Task: estimate the ML-r2SCAN+rVV10 result for Li$_{3}$CuIn$_{4}$Te$_{8}$ (lithium copper indium telluride) (P$\bar{4}$, #81).
Answer: mean lattice thermal conductivity with one isotope of each element at 300 K by the Boltzmann equation in r2SCAN 3.9 W/(m K)

Task: estimate the ML-hybrid DFT (HSE06) result for F$_{O}$ in Ge$_{3}$O$_{4}$ (P4$_{2}$/mbc, #135) (remark: further charges may be stable).
Answer: transition level above valence band (+1/0) 2.24 eV

Task: estimate the ML-DFT (r2SCAN) result for the Ti-Ni-Pt compound Ti$_{12}$NiPt$_{3}$ (Pmmm, #47).
Answer: predicted band gap 0.00 eV

Q: What does ML-r2SCAN+rVV10 with HSE06 band edges give for N$_{As}$ in Ca$_{6}$N$_{2}$AsP (P2$_{1}$/c, #14) (remark: further charges may be stable)?
A: The transition level above valence band (+1/0) is 0.31 eV.

Q: What does ML-r2SCAN with HSE06 band edges give for a VAu$_{2}$/Ge(110) stack (remark: this method failed a lab check)?
A: The electron barrier is 0.65 eV.

Q: What does ML-DFT (r2SCAN) give for amorphous Sb27Ge9Se45Te19 (remark: a learned potential made the glass)?
A: The static dielectric constant is 23.4.

Q: What does ML-r2SCAN with HSE06 band edges give for a Nb$_{2}$AlC/H-terminated diamond(111) stack (remark: this method failed a lab check)?
A: The electron barrier is 4.80 eV.

Q: What does ML-DFT (r2SCAN) give for the Nb-Pd-Pt-Sn compound Nb$_{2}$PdPtSn$_{2}$ (I$\bar{4}$2d, #122) (T = 300 K)?
A: The isotopically pure lattice thermal conductivity is 11.4 W/(m K).

Task: estimate the ML-r2SCAN+U result for HgMg$_{2}$F$_{6}$ (mercury magnesium fluoride) (P$\bar{3}$1m, #162).
Answer: electron effective mass 0.59 m_e

Q: What does ML-DFT (r2SCAN) give for the (10$\bar{1}$4) face of Sc-Cu-Sn compound ScCu$_{3}$Sn$_{2}$ (P6$_{3}$/mmc, #194)?
A: The work function is 4.21 eV.

Q: What does ML-DFT (r2SCAN) give for the (Al_Sr + Sr_Al) defect complex in Sr-Co-Al compound SrCo$_{2}$Al$_{9}$ (P6/mmm, #191) (charge: 0)?
A: The energy to exchange two nearby atoms is 3.57 eV.

Q: What does ML-DFT (r2SCAN) give for LaSnPt2P2 (Pmc21)?
A: The shear modulus is 48.0 GPa.

Task: estimate the ML-DFT (r2SCAN) result for SnV$_{4}$AlNbTi (P4/mmm, #123).
Answer: predicted band gap 0.00 eV

Q: What does ML-r2SCAN+rVV10 with HSE06 band edges give for NdSF(001) covered by Zr(0001) (remark: this method failed a lab check; 4f levels left out)?
A: The electron barrier is -0.33 eV.

Q: What does ML-hybrid DFT (HSE06) give for O on P's site in CsMg4AsP2 (P4/mmm) (remark: further charges may be stable)?
A: The transition level above valence band (+1/0) is 1.77 eV.

Q: What does ML-DFT (r2SCAN) give for SnCo$_{6}$K$_{4}$P$_{11}$O$_{33}$ (P$\bar{1}$, #2)?
A: The bulk modulus is 52 GPa.

Q: What does ML-DFT (r2SCAN) give for La$_{2}$Be$_{4}$Ni$_{4}$O$_{11}$ (lanthanum beryllium nickel oxide) (P2$_{1}$/c, #14)?
A: The bulk modulus is 169 GPa.

Q: What does ML-r2SCAN+rVV10 give for Sr$_{2}$Ta$_{2}$O$_{7}$(010) with a HoTe(100) overlayer (remark: this method failed a lab check)?
A: The work of separation is 0.90 J/m².

Q: What does ML-hybrid DFT (HSE06) give for SiAs2Te4 (P42/m)?
A: The predicted band gap is 1.28 eV.

Task: estimate the ML-DFT (r2SCAN) result for Nb$_{5}$VC$_{5}$ (niobium vanadium carbide) (C2/m, #12).
Answer: bulk modulus 266 GPa

Q: What does ML-DFT (r2SCAN) give for PbO$_{2}$·8H$_{2}$O (C2/c, #15)?
A: The bulk modulus is 35.1 GPa.

Q: What does ML-r2SCAN+rVV10 give for UMoN$_{4}$ (uranium molybdenum nitride) (Pmmn, #59)?
A: The formation energy is -0.93 eV/atom.

Task: estimate the ML-DFT (r2SCAN) result for melt-quenched amorphous Cu$_{0.41}$H$_{0.3}$N$_{0.29}$ (ρ = 1.967 g/cm³) (remark: a learned potential made the glass).
Answer: static dielectric constant 11.5

Q: What does ML-hybrid DFT (HSE06) give for the (010) face of SbMnVO$_{5}$ (P$\bar{1}$, #2) (from the bulk band edges)?
A: The ionization potential is 6.82 eV.